Learned estimates of DFT results for materials that may not exist (not simulated directly):

Calculations on monoclinic C₂TiNiZn₂Al₃ (No. 12) with ML-r2SCAN yield a resistivity × MFP along the best axis of 13.8 ×10⁻¹⁶ Ω m².

With ML-r2SCAN, we obtain for orthorhombic Ti₆NiBi₂ (No. 51) a resistivity × MFP along the best axis of 19.6 ×10⁻¹⁶ Ω m².

With ML-r2SCAN, we obtain for triclinic TbCoSi (No. 2) a resistivity × MFP along the best axis of 27.2 ×10⁻¹⁶ Ω m².

Calculations on orthorhombic Zr₅Ni₆Zn (No. 71) with ML-r2SCAN yield a resistivity × MFP along the best axis of 12.8 ×10⁻¹⁶ Ω m².

Calculations on MnSn3Rh4Au3 (P-1) with ML-r2SCAN yield a resistivity × MFP along the best axis of 16.5 ×10⁻¹⁶ Ω m².

With ML-r2SCAN, we obtain for tetragonal CaLaZn₂ (No. 123) a resistivity × MFP along the best axis of 14.5 ×10⁻¹⁶ Ω m².

With ML-r2SCAN+rVV10, we obtain for tetragonal CaSnP (No. 129) a resistivity × MFP along the best axis of 18.7 ×10⁻¹⁶ Ω m².

With ML-r2SCAN, we obtain for monoclinic LaIr₃Al₉ (No. 12) a resistivity × MFP along the best axis of 16.6 ×10⁻¹⁶ Ω m².